Task: estimate the ML-r2SCAN+rVV10 result for NaIn2NpBr6 (space group C2/m).
Answer: distance to the next valence band of its spin 0.03 eV